A fitted model's guesses for known or invented materials:

Crystal  Symmetry  Theory  Highest infrared-active longitudinal optical mode frequency [1/cm]
CsY(SO4)2  P-3, No. 147  ML-DFT (r2SCAN)  1271
BaYbSi4N7  P63mc  ML-r2SCAN and HSE06  1064
Na6Cr5Mo4O18  P4_2/mnm, No. 136  ML-r2SCAN+U and HSE06  776
RuSiMn3O11  R-3c, No. 167  ML-r2SCAN and HSE06  855